Estimates, from a fitted model

For each compound: ML-estimated elastic constant C44 [GPa]; ML-estimated formation enthalpy [eV/atom]; ML-estimated room-temperature thermal conductivity [W/(m K)]
CeNiO3 = 72 -2.69 5.6
Mg-Cd compound Mg0.08Cd0.92 = 17 -0.02 53
Br3In2 = 9 -0.85 0.53
Fe3Au (Fm-3m) = 76 0.08 25
potassium nickel bromide (KNiBr3) (P6_3/mmc, No. 194) = 5.1 -1.25 1.0
W-Mo compound W0.96Mo0.04 = 160 -0.02 130
potassium strontium tantalum fluoride (K10SrTa3F27) = 13 -3.41 1.2
HfCo3 = 90 -0.31 31
iron nickel oxide (Fe0.8487Ni0.0943O) = 52 -1.48 4.2
HfB1.379Pd0.591 (P6/mmm) = 150 -0.96 28
Mo-V compound Mo0.97V0.03 = 110 -0.02 140
cesium indium fluoride (CsInF4) = 16 -2.92 1.9
Ga-Co compound GaCo3 = 90 -0.17 32
K3PO4 = 15 -2.52 1.6
NiSb2F12 = 20 -2.33 2.5